Machine-learning estimates, not calculations

[estimated HSE] 4H-SiC, (Liᵢ + P(C)) complex: binding energy (positive if they attract) (between neutral defects) = 0.97 eV
[ML-predicted HSE] theta-Al₂O₃ (#12), (I(O) + Cu(Al)) complex: binding energy (positive if they attract) (Fermi level at mid-gap) = 1.7 eV